Surrogate-model predictions for known or invented materials (not first-principles results).

We ran ML-r²SCAN with HSE06's shift on glassy Si-Al-O-N (cation ratio Si:Al = 88:12, N/(N+O) = 0.36) (remark: a learned potential made the glass; this method failed a lab check) and found that its estimated band gap energy by the Tauc method is 5.48 eV.

We ran ML-r²SCAN on glassy Ge–Sb–Te–S (20 at.% Ge, 6 at.% Sb, 13 at.% Te and 61 at.% S) (remark: a learned potential made the glass) and found that its static relative permittivity is 9.1.

We ran ML-r²SCAN on amorphous Fe56Nb29Ta11Al4 (remark: a learned potential made the glass) and found that its E_form is 0.14 eV per atom.

We ran ML-r²SCAN on the magnesium gold sulfide MgAu₂S₂ (P3₁21) and found that its estimated energy band gap is 1.80 eV.

We ran ML-r²SCAN+rVV10 on Cs₄RbGeAu₃I₁₀ (P-1) and found that its effective hole mass is 1.72 m_0.

When the (10-11) surface plane of YFeH₈C₈O₅ (P6₃/mmc) (from the bulk band edges) is calculated with ML-r²SCAN+U, the E_vac − E_VBM is 6.28 eV.

We ran ML-r²SCAN+rVV10 on the calcium beryllium antimonide CaBe₂Sb₂ (P-3m1) and found that its shear modulus is 37.9 GPa.

When LaLuO₃ (001) with a BaZrO₃ (100) overlayer is calculated with ML-r²SCAN+rVV10 (remark: this method failed a lab check), the ideal work of separation (W_sep) is 2.12 J/m^2.

We ran an ML model of a dielectric-dependent hybrid+SOC on AgNbO3/KTaO3 on LSAT(001) (remark: this method failed a lab check) and found that its barrier height for electrons going from AgNbO₃ to KTaO₃ is 0.65 eV.

We ran ML-r²SCAN on glassy Hf–B–C (25 at.% Hf, 65 at.% B and 10 at.% C, 2.234 g/cm3) (remark: a learned potential made the glass) and found that its static relative permittivity is 17.5.

We ran ML-r²SCAN on MoP on top of CdSe (0001) and found that its interface energy per unit area is 1.24 J/m^2.

We ran ML-r²SCAN+rVV10 on glassy aluminum boron germanium oxide (B/(Al+B+Ge) = 0.15, Ge/(Al+B+Ge) = 0.05) (remark: a learned potential made the glass) and found that its Young's modulus of elasticity is 145 GPa.